Estimated by a model fitted to DFT

B2 TmTl(111) with a marcasite-type NiSb<sub>2</sub>(101) overlayer by surrogate r2SCAN+rVV10 -> work of separation per unit area 2.03 J m⁻²
rutile-type RuO<sub>2</sub>(101) with a tetragonal TaRu(101) overlayer by surrogate r2SCAN+rVV10 -> work of separation per unit area 4.4 J m⁻²
Ta(110) on B-ended MoB2(0001) (rhombohedral MoB2 structure) by surrogate r2SCAN+rVV10 (remark: this method has passed no lab check, and failed one on pairs that react) -> interface separation energy 6.12 J m⁻²
H-phase Ti<sub>2</sub>AlN(10-10) with a tetragonal HfH<sub>2</sub>(101) overlayer by surrogate r2SCAN+rVV10 -> work of separation per unit area 1.46 J m⁻²